Surrogate-model predictions

With estimated r2SCAN+rVV10, we obtain for cubic BaMoO3(110) on a monoclinic Ti8Se3(001) substrate a W_sep of 2.52 J/m2.